Estimates for ideal, clean interfaces

{"formula": "F-43m ZnSe(110)/P63/mmc MoS2(0001) junction", "xc": "estimated r2SCAN+rVV10", "ideal work of separation [J/m²]": 0.25}
{"formula": "P6/mmm AlB2(0001) on I4/mmm Tb2O2Te(103)", "xc": "estimated r2SCAN+rVV10", "remark": "this method failed a lab check: work of separation", "ideal work of separation [J/m²]": 1.2}
{"formula": "I4/mmm TaNi2(001)/Cmcm TiSi2(021) junction", "xc": "estimated r2SCAN+rVV10", "ideal work of separation [J/m²]": 4.16}
{"formula": "P-3m1 Zr5Te6(11-20)/Im-3m Nb(110) junction", "xc": "estimated r2SCAN+rVV10", "ideal work of separation [J/m²]": 2.66}
{"formula": "P4/nmm Ta2Se(001)/P63/mmc Ru(10-11) junction", "xc": "estimated r2SCAN+rVV10", "ideal work of separation [J/m²]": 1.74}
{"formula": "I4/mmm Mn2Au(001)/Fm-3m CdO(100) junction", "xc": "estimated r2SCAN+rVV10", "remark": "this method failed a lab check: work of separation", "ideal work of separation [J/m²]": 2.7}
{"formula": "Cmcm BaPd(010)/Fd-3m YIr2(111) junction", "xc": "estimated r2SCAN+rVV10", "ideal work of separation [J/m²]": 2.1}
{"formula": "P21/m HfSe3(10-1)/P63mc GaN(11-20) junction", "xc": "estimated r2SCAN+rVV10", "ideal work of separation [J/m²]": 0.41}
{"formula": "P63/mmc MnBi(10-10) on R-3m CuInO2(11-20)", "xc": "estimated r2SCAN+rVV10", "remark": "this method failed a lab check: work of separation", "ideal work of separation [J/m²]": 1.14}
{"formula": "F-43m InP(110) on R-3 ZnTiO3(10-14)", "xc": "estimated r2SCAN+rVV10", "ideal work of separation [J/m²]": 0.81}
{"formula": "P21/m TaSe3(10-1)/Imm2 Cu2SnTe3(010) junction", "xc": "estimated r2SCAN+rVV10", "ideal work of separation [J/m²]": 0.21}
{"formula": "NiAl(110) on an AlN(10−10) (wurtzite structure) substrate", "xc": "estimated r2SCAN+rVV10", "remark": "this method failed its lab check", "ideal work of separation [J/m²]": 2.27}
{"formula": "P63/mmc MoTe2(0001)/Pnnm RuSb2(110) junction", "xc": "estimated r2SCAN+rVV10", "ideal work of separation [J/m²]": 0.35}
{"formula": "P4/nmm TaMoN(001)/Fddd Sc2Se3(001) junction", "xc": "estimated r2SCAN+rVV10", "remark": "this method failed a lab check: work of separation", "ideal work of separation [J/m²]": 0.89}
{"formula": "Cmcm BaZnOS(010)/C2/m Gd3BiO3(100) junction", "xc": "estimated r2SCAN+rVV10", "ideal work of separation [J/m²]": 1.07}
{"formula": "I4/m Nb5Se4(110)/Im-3m Fe(100) junction", "xc": "estimated r2SCAN+rVV10", "ideal work of separation [J/m²]": 2.17}
{"formula": "Fm-3m Ag(110)/P63/mmc MgMoN2(10-10) junction", "xc": "estimated r2SCAN+rVV10", "remark": "this method failed a lab check: work of separation", "ideal work of separation [J/m²]": 1.41}
{"formula": "Cmcm SrSn(010) on Cmcm YSi(111)", "xc": "estimated r2SCAN+rVV10", "ideal work of separation [J/m²]": 1.08}
{"formula": "Fdd2 Y3Ge5(010)/P42/mnm MnO2(100) junction", "xc": "estimated r2SCAN+rVV10", "remark": "this method failed a lab check: work of separation", "ideal work of separation [J/m²]": 2.21}
{"formula": "Pnnm Pd2B(010)/Pm-3m YAg(110) junction", "xc": "estimated r2SCAN+rVV10", "ideal work of separation [J/m²]": 2.89}
{"formula": "Immm LiC(101)/I41/amd CaCrO4(101) junction", "xc": "estimated r2SCAN+rVV10", "ideal work of separation [J/m²]": 0.78}
{"formula": "Fd-3m YNi2(110)/P63/mmc TiSe(10-10) junction", "xc": "estimated r2SCAN+rVV10", "ideal work of separation [J/m²]": 2.19}
{"formula": "Fm-3m Rb2O(110)/Ibam Ba2ZnAs2(010) junction", "xc": "estimated r2SCAN+rVV10", "ideal work of separation [J/m²]": 0.61}
{"formula": "P6/mmm YSi2(10-10)/P-6m2 NbN(10-11) junction", "xc": "estimated r2SCAN+rVV10", "ideal work of separation [J/m²]": 3.08}
{"formula": "Fm-3m YH2(111)/Pnnm FeSe2(010) junction", "xc": "estimated r2SCAN+rVV10", "remark": "this method failed a lab check: work of separation", "ideal work of separation [J/m²]": 1.57}
{"formula": "Pm-3m YZn(100)/I-42d CuInSe2(101) junction", "xc": "estimated r2SCAN+rVV10", "remark": "this method failed a lab check: work of separation", "ideal work of separation [J/m²]": 2.69}
{"formula": "Pm-3m Ba3SnO(110) on Fd-3m CoAl2O4(110)", "xc": "estimated r2SCAN+rVV10", "remark": "this method failed a lab check: work of separation", "ideal work of separation [J/m²]": 1.56}
{"formula": "Cmce Ga(001)/Pm-3m MgAu(110) junction", "xc": "estimated r2SCAN+rVV10", "ideal work of separation [J/m²]": 1.55}
{"formula": "P6/mmm TiB2(0001)/Pbcn BiVO4(010) junction", "xc": "estimated r2SCAN+rVV10", "remark": "this method failed a lab check: work of separation", "ideal work of separation [J/m²]": 3.83}
{"formula": "F-43m LiZnN(110)/Pmc21 ScAlN2(110) [wurtzite (10-10)] junction", "xc": "estimated r2SCAN+rVV10", "ideal work of separation [J/m²]": 2.37}
{"formula": "P-31c Ti3O(0001)/Fm-3m SrO(100) junction", "xc": "estimated r2SCAN+rVV10", "remark": "this method failed a lab check: work of separation", "ideal work of separation [J/m²]": 1.3}
{"formula": "Fd-3m MgCu2(111)/Pnnm CrB4(001) junction", "xc": "estimated r2SCAN+rVV10", "ideal work of separation [J/m²]": 3.6}